{"compound": "Cd2NiCrO6(112) slab", "space_group": "P21/c, no. 14", "method": "ML-r2SCAN", "ionization potential [eV]": 6.24}
{"compound": "chalcopyrite MgSnP2(110) slab", "method": "ML-r2SCAN", "surface energy [J/m²]": 0.80}